# ML estimates for materials that may not exist

We ran ML-DFT (PBEsol) on L21 Co2FeGa and found that its phonon-limited resistivity at 300 K is 6 μΩ cm.